Machine-learning estimates, not calculations

compound	symmetry	system	functional	result
HfZrO4	Pc	W on Hf's site next to interstitial N, an ordered alloy	surrogate HSE06	charge-conserving binding energy for W_Hf(-2) + N_i(-1) → W_Hf–N_i(-3) 0.27 eV
monoclinic HfO2	P21/c	single Ni interstitial and Al on the Hf sublattice on neighbouring sites	ML-estimated HSE06	binding energy (positive if they attract) (between neutral defects) 3.66 eV
corundum (Al2O3)	-	first-neighbour pair formed by a single O vacancy and one K atom in an interstitial position	ML-HSE06	defect-pair binding energy for v_O(+2) + K_i(+1) → v_O–K_i(+3) -0.25 eV
monoclinic ZrO2	P21/c	nearest-neighbor pair of an extra, interstitial Li atom and a F_O substitution	ML-estimated HSE06	association energy for F_O(0) + Li_i(0) → F_O–Li_i(0) 0.37 eV